Estimates, from a fitted model

# ML-estimated tensile modulus [GPa]; ML-estimated volume per atom [Å³]; ML-estimated Debye temperature θ_D [K]
Ti$_{0.6}$Zr$_{0.4}$Au$_2$: 138, 17.22, 225
Ni$_2$V$_2$ZnZr: 176, 14.16, 366
W$_2$InC: 244, 14.37, 318
Ti$_{1.94}$Ge$_{0.06}$V$_2$C$_3$N: 453, 9.60, 869
Ba0.42Co4Sb8.77Sn3.23: 130, 22.5, 287
Al2Co3Si3: 242, 12.81, 585
Er$_{0.667}$Yb$_{0.667}$Lu$_{0.1334}$Tm$_{0.5336}$Si$_2$O$_7$: 191, 12.59, 482
Y$_4$PbO$_7$: 160, 14.81, 409